Formula, Symmetry, Method, Remark, Result
amorphous 48.6SnO2·40.9ZnO·10.5Al2O3, -, ML-r2SCAN+rVV10, a learned potential made the glass, average cation coordination 5.09
La2Hf2AlCu5, "Fmm2, #42", ML-DFT (r2SCAN), -, real part of the relative permittivity at 633 nm -4.7